Surrogate-model predictions

The (O<sub>Si</sub>–S<sub>C</sub>) defect complex in 4H-silicon carbide was studied in ML-predicted hybrid DFT (HSE06) (remark: shallow levels aren't counted), where its ε(−1/−2) − E<sub>v</sub> equals 3.1 eV.